ML-r²SCAN+rVV10 predicts that the Y(0001)–W2B(101) interface (remark: this method failed a lab check) has an adhesion energy Wad (capped at twice the metal's surface energy) of 2.36 J/m2.